Q: What does ML-r²SCAN give for CsSb2AsO8 (C2/c)?
A: The average electron effective mass is 0.4 m_e.

Task: estimate the ML-r2SCAN+rVV10 result for Bi3SbTeSe5 (Immm).
Answer: average electron effective mass 0.15 m_e

Q: What does ML-r²SCAN give for ZnCd2BiPO7 (Cc)?
A: The average electron effective mass is 0.6 m_e.

Task: estimate the ML-r²SCAN result for ZnBe2N2 (P-3m1).
Answer: average electron effective mass 0.4 m_e